Surrogate-model predictions

Crystal; Symmetry; Case; Method; Migration barrier [eV]
Y₃Al₅O₁₂; Ia3̄d; interstitial Ca (Caᵢ) diffusion, garnet, q = +2; ML-predicted hybrid DFT (HSE06); 0.88
Si; Fd3̄m; interstitial Ag (Agᵢ) diffusion, diamond-cubic, q = +2; ML-estimated hybrid DFT (HSE06); 0.53
BAs; F4̄3m; interstitial Ge (Geᵢ) diffusion, zinc-blende, q = 0; ML-hybrid DFT (HSE06); 1.41
SiC; P6₃mc; interstitial Nb (Nbᵢ) diffusion, 4H, q = +3; surrogate DFT (r2SCAN); 2.38
ZnS; F-43m; vanadium migration by the interstitial mechanism, zinc-blende, charge +3; surrogate DFT (r2SCAN); 1.26
InP; F4̄3m; interstitial Pt (Ptᵢ) diffusion, zinc-blende, q = 0; ML-hybrid DFT (HSE06); 0.79
InGaAs₂; P4̄m2; interstitial Al (Alᵢ) diffusion, ordered zinc-blende, q = +1; ML-predicted DFT (r2SCAN); 0.95
HfO₂; Pca2₁; interstitial Fe (Feᵢ) diffusion, polar orthorhombic, q = +1; ML-DFT (r2SCAN); 2.24
Ge; Fd3̄m; migration of the Cr_Ge–V_Ge pair, diamond-cubic, q = -2; ML-estimated hybrid DFT (HSE06); 1.4
ZrO₂; P2₁/c; interstitial vanadium diffusion, monoclinic, q = +2; estimated DFT (r2SCAN); 2.7
ZnO; P6₃mc; interstitial Fe (Feᵢ) diffusion, wurtzite, q = +3; ML-predicted DFT (r2SCAN); 0.86
ZrSiO₄; I4₁/amd; interstitial S (Sᵢ) diffusion, zircon-type, q = -2; ML-estimated hybrid DFT (HSE06); 0.36